Surrogate-model predictions

1. rutile TiO2, Al_Ti-C_O associate: ML-HSE06 binding energy ((Al_Ti-C_O)[5+] formed from Al_Ti[−] + C_O[6+], positive means attraction) 1.01 eV